Wherever a method is named below, the value is a machine-learned estimate of what it would give, not a calculation or measurement. Some random noise has been added.

For a system consisting of a substitutional N atom at the junction of V4As3 (relaxed from COD 1527137) and Si(111) (remark: an idealized interface), the ML-predicted r2SCAN segregation energy (negative when the best interface site is more stable than a site inside the semiconductor) is -2.2 eV.
For the bulk-to-interface segregation energy for the Li/Si(111) heterointerface hosting substitutional Ga on the Si site (remark: an idealized interface), the ML-predicted r2SCAN value is -0.9 eV.
Entry for interstitial Mo at the W/Ge(001) interface (remark: an idealized interface): ML-predicted r2SCAN dopant segregation energy (best interface site relative to the semiconductor interior, negative if the interface is preferred) = -2.9 eV.
The ML-predicted r2SCAN prediction for the segregation energy (energy change on moving the dopant from inside the semiconductor to its most stable interface site) of the Mn_i defect at the interface of Si(001) with an overlayer of La (fcc) (remark: an idealized interface) is -1.6 eV.
Within ML-predicted r2SCAN, the energy of segregation (dopant at the optimal interface site minus dopant in the semiconductor) for an interface between Sn and Si(001) containing Ge occupying one Si site (remark: an idealized interface) comes to -0.2 eV.
Q: What is the ML-predicted r2SCAN segregation energy per atom (most stable interface position minus a position inside the semiconductor) for an interstitial O atom located at the Si(110)/NbH2 boundary (remark: an idealized interface)? A: -0.02 eV.
System: substitutional Sb at the buried interface of HfH2-covered Si(001) (remark: an idealized interface); functional: ML-predicted r2SCAN; solute segregation energy (energy with the dopant at its preferred interface site less that with it in the semiconductor): -0.8 eV.
For the Gd3Si5/Si(110) heterointerface hosting Se on the Si sublattice (remark: an idealized interface), the best-site segregation energy expected from ML-predicted r2SCAN is about -3.61 eV.
For the interfacial segregation energy of an interface between LaGa2 (relaxed from COD 8101139) and Ge(001) containing one Ru atom in an interstitial position (remark: an idealized interface), ML-predicted r2SCAN yields -2.62 eV.
Note that the ML-predicted r2SCAN interface segregation energy (lowest-energy interface site minus semiconductor bulk site) for the S interstitial at the Hf3Si2/Si(001) interface (remark: an idealized interface) is about -1.4 eV.
For the bulk-to-interface transfer energy (dopant energy at the best interface site minus that in the semiconductor) of the Nb_i defect at the interface of Zr5Pb3 on Si(001) (remark: an idealized interface), ML-predicted r2SCAN yields about -2.01 eV.
Note that the ML-predicted r2SCAN interface segregation energy (lowest-energy interface site minus semiconductor bulk site) for one Zr atom in an interstitial position where V meets SiGe(110) (remark: an idealized interface) is -3.6 eV.
If you need the best-site segregation energy for Ge substituting for Si at the interface between CaGe (CrB type) and Si(110) (remark: an idealized interface), ML-predicted r2SCAN gives 0.0 eV.
When the Mo interstitial sitting between the Mo3Si film and the Si(110) surface (remark: an idealized interface) is treated with ML-predicted r2SCAN, the segregation energy (negative when the best interface site is more stable than a site inside the semiconductor) is about -2.2 eV.
